compound  space group  system  functional  remark  result
calcium tantalum oxide Ca₃Ta₂O₈  C2/c, No. 15  -  ML-r2SCAN meta-GGA  -  ion-clamped dielectric constant 3.58
amorphous Te₀.₄₄Se₀.₃₄In₀.₂₂  -  -  ML-r2SCAN+rVV10  a learned potential made the glass  Young's modulus (Y) 23.8 GPa
BL NiGa₂S₄  -  -  ML-r2SCAN+rVV10  this method failed a lab check  W_sep 0.271 J/m²
Er-Cu-In compound Er₂Cu₃In₅  Cmc2₁, No. 36  (100) surface  ML-r2SCAN meta-GGA  -  surface energy γ 1.12 J/m²
Si₉AsH₃F₈  P-1, No. 2  -  ML-r2SCAN+rVV10  -  effective mass of a hole (m*h) 1.35 m_e
As₂RuPt₇N₁₄  Cmm2, No. 35  -  ML-r2SCAN meta-GGA  -  formation enthalpy 0.21 eV/atom
Ce-Ni-Zn compound CeNi₂Zn  P6₃/mmc, No. 194  -  ML-r2SCAN meta-GGA  -  plasma energy ħω_p 2.89 eV
copper mercury bromide Cu₂HgBr₄  I-42m, No. 121  (001) surface  ML-r2SCAN meta-GGA  -  surface energy γ 0.08 J/m²